# Surrogate-model predictions for possibly hypothetical materials (not calculations)

When Cd4BeS5 (P31m, No. 157) is calculated with ML-r²SCAN, the hole effective mass is 1.14 m_0.

When an IrO2(110)/monoclinic BiVO4(010) stack is calculated with ML-r2SCAN+rVV10 (remark: this method failed a lab check), the ideal work of separation is 1.53 J m⁻².

When monolayer WSi2N4 contacted by Ti3C2Cl2 is calculated with ML-r2SCAN+rVV10, the rigid work of separation is 0.30 J m⁻².

We ran ML-vdW-DF3-opt2 on TlY4InS8 (R-3m, No. 166) and found that its predicted bandgap energy is 1.11 eV.